Surrogate-model predictions

[ML-r2SCAN+rVV10] Fm-3m Fe3Al(110) on Fm-3m NaCl(100) (remark: this method failed a lab check: work of separation): work of separation = 0.49 J/m²
[ML-r2SCAN+rVV10] monoclinic As2Te3(100)/β-Ba2TiO4(10-1) interface: work of separation = 0.44 J/m²
[ML-r2SCAN+rVV10] C15 NdMg2(110)/tetragonal Ni3P(110) interface: work of separation = 2.71 J/m²
[ML-r2SCAN+rVV10] fcc Au(110)/tetragonal BaTiO3(210) interface (remark: this method failed a lab check: work of separation): work of separation = 1.12 J/m²
[ML-r2SCAN+rVV10] I4/mmm WSi2(001) on R-3m RbNdO2(0001) (remark: this method failed a lab check: work of separation): work of separation = 0.42 J/m²
[ML-r2SCAN+rVV10] orthorhombic NiGe(001)/hexagonal Ti(0001) interface: work of separation = 3.84 J/m²
[ML-r2SCAN+rVV10] orthorhombic NiSi(001)/tetragonal Ca4Sb2O(001) interface (remark: this method failed a lab check: work of separation): work of separation = 1.3 J/m²
[ML-r2SCAN+rVV10] tetragonal SnO2(100)/cubic SiGe(110) interface: work of separation = 2.39 J/m²
[ML-r2SCAN+rVV10] bcc Li(111)/TiSi2(001) (Fddd) interface: work of separation = 1.75 J/m²
[ML-r2SCAN+rVV10] cubic YSe(100)/trigonal Nd2O2Se(0001) interface (remark: this method failed a lab check: work of separation): work of separation = 0.92 J/m²
[ML-r2SCAN+rVV10] Ti(0001) coating on ZrN(001) (rock salt type) (remark: this method has passed no lab check, and failed one on pairs that react): work of separation = 3.43 J/m²
[ML-r2SCAN+rVV10] hexagonal Zr3Al3C5(0001)/cubic Ni3Ge(111) interface: work of separation = 3.31 J/m²
[ML-r2SCAN+rVV10] pyrochlore Bi2Ru2O7(110)/fcc Th(110) interface: work of separation = 6.1 J/m²
[ML-r2SCAN+rVV10] Ni(001) coating on Si3N4(0001) (β-silicon nitride structure) (remark: this method failed its lab check): work of separation = 2.85 J/m²
[ML-r2SCAN+rVV10] orthorhombic Ca2Si(100)/α-Cr2O3(0001) interface: work of separation = 2.94 J/m²
[ML-r2SCAN+rVV10] fcc Ag(100)/cubic TaC(100) interface: work of separation = 1.71 J/m²
[ML-r2SCAN+rVV10] P6/mmm TaB2(0001) on P6/mmm YSi2(10-11): work of separation = 3.94 J/m²
[ML-r2SCAN+rVV10] rhombohedral PdCoO2(01-12)/tetragonal MnO2(110) interface (remark: this method failed a lab check: work of separation): work of separation = 2.29 J/m²
[ML-r2SCAN+rVV10] rhombohedral Ni3Se2(10-11)/tetragonal CuAu(001) interface: work of separation = 2.21 J/m²
[ML-r2SCAN+rVV10] TiAl(101) on SiO2(001) (α-cristobalite structure) (remark: this method failed a lab check: a work of adhesion's change between two substrates): work of separation = 2.42 J/m²
[ML-r2SCAN+rVV10] cubic InAs(110)/fluorite CaF2(110) interface: work of separation = 0.32 J/m²
[ML-r2SCAN+rVV10] tetragonal Ba2Nb5O9(001)/trigonal Ta2C(01-11) interface: work of separation = 2.16 J/m²
[ML-r2SCAN+rVV10] CsCl-type HoHg(110)/fcc Co(110) interface: work of separation = 3.05 J/m²
[ML-r2SCAN+rVV10] cubic LaTe(100)/tetragonal Zr2Ni(211) interface: work of separation = 1.78 J/m²
[ML-r2SCAN+rVV10] cubic CuI(111)B/tetragonal BaSe3(100) interface: work of separation = 0.38 J/m²
[ML-r2SCAN+rVV10] trigonal GaAsO4(01-12)/trigonal GeO2(10-11) interface: work of separation = 2.32 J/m²
[ML-r2SCAN+rVV10] orthorhombic SrN6(001)/defect chalcopyrite ZnAl2Te4(100) interface: work of separation = 0.5 J/m²
[ML-r2SCAN+rVV10] Cmcm V2B3(010) on P-6m2 TaN(10-11): work of separation = 4.5 J/m²
[ML-r2SCAN+rVV10] orthorhombic BaGeO3(001)/orthorhombic SiSe2(100) interface: work of separation = 0.21 J/m²
[ML-r2SCAN+rVV10] hexagonal LiPd(0001)/cubic Mo3Ge(100) interface: work of separation = 3.2 J/m²
[ML-r2SCAN+rVV10] I4/mcm Ta2B(001) on P4/nmm ThOSe(001) (remark: this method failed a lab check: work of separation): work of separation = 2.34 J/m²
[ML-r2SCAN+rVV10] La(001) on CaMoO4(112) (scheelite structure) (remark: this method failed a lab check: a work of adhesion's change between two substrates): work of separation = 1.7 J/m²